# Predictions of a model fitted to DFT for real and hypothetical materials

ML-r2SCAN gives Ba3Ac3Mn3V9S13 (Cmc21) an absorption cross section per unit volume of a small sphere in water from 700 to 1350 nm of 4.31 μm²/μm³.
ML-r2SCAN gives Ga5Zn7 (C2/m) an absorption cross section per unit volume of a small sphere in water from 700 to 1350 nm of 1.22 μm²/μm³.
ML-r2SCAN predicts that Zr4Si3Bi (C2221) has an absorption cross section per unit volume of a small sphere in water from 700 to 1350 nm of 5.31 μm²/μm³.
ML-r2SCAN+rVV10 predicts that Mo9LiS15 (I4mm) has an absorption cross section per unit volume of a small sphere in water from 700 to 1350 nm of 2.33 μm²/μm³.
ML-r2SCAN gives Ti3S4 (C2/m) an absorption cross section per unit volume of a small sphere in water from 700 to 1350 nm of 10.8 μm²/μm³.
ML-r2SCAN gives LaCu3In2 (Cmmm) an absorption cross section per unit volume of a small sphere in water from 700 to 1350 nm of 5.64 μm²/μm³.
ML-r2SCAN predicts that V6Cu4Si2Pd9 (Immm) has an absorption cross section per unit volume of a small sphere in water from 700 to 1350 nm of 4.08 μm²/μm³.
ML-r2SCAN predicts that AuBi2Fe3Er10 (P-3m1) has an absorption cross section per unit volume of a small sphere in water from 700 to 1350 nm of 5.73 μm²/μm³.
ML-r2SCAN predicts that TiBAl6 (P4/mmm) has an absorption cross section per unit volume of a small sphere in water from 700 to 1350 nm of 3.32 μm²/μm³.
ML-r2SCAN gives Zn2BiO4 (C2/m) an absorption cross section per unit volume of a small sphere in water from 700 to 1350 nm of 7.32 μm²/μm³.
ML-r2SCAN predicts that TaNb2B6 (P6/mmm) has an absorption cross section per unit volume of a small sphere in water from 700 to 1350 nm of 2.56 μm²/μm³.
ML-r2SCAN predicts that NiPdZnSc (Amm2) has an absorption cross section per unit volume of a small sphere in water from 700 to 1350 nm of 5.35 μm²/μm³.
ML-r2SCAN predicts that Zn2Ag9Sr (I41/amd) has an absorption cross section per unit volume of a small sphere in water from 700 to 1350 nm of 1.52 μm²/μm³.
ML-r2SCAN predicts that Pd2CoGa2MnLa4 (R3) has an absorption cross section per unit volume of a small sphere in water from 700 to 1350 nm of 5.17 μm²/μm³.
ML-r2SCAN gives Ga4VAu3La2 (P-4m2) an absorption cross section per unit volume of a small sphere in water from 700 to 1350 nm of 5.00 μm²/μm³.
ML-r2SCAN gives PdNb3Ca13Ra2O18 (Cmcm) an absorption cross section per unit volume of a small sphere in water from 700 to 1350 nm of 8.00 μm²/μm³.